| crystal | symmetry | system | functional | result |
|---|---|---|---|---|
| orthorhombic Sc4As3Se | #65 | - | ML-PBEsol | phonon-limited resistivity at 300 K 15.3 μΩ cm |
| tetragonal NbTa3P2O12 | #136 | (100) slab, from the bulk band edges | ML-r²SCAN | ionization energy 4.72 eV |